rhombohedral GeTe (11-20)/tetragonal XeF2 (101) heterostructure
functional: ML-r2SCAN+rVV10 with HSE06 band edges
VBO (film relative to the substrate): 2.67 eV

interface between crystalline HfNbN2 and a-HfO2, with 7 O/nm² at the interface
functional: ML-r2SCAN
remark: a learned potential made the glass; this method failed a lab check
effective workfunction Φ_eff: 4.72 eV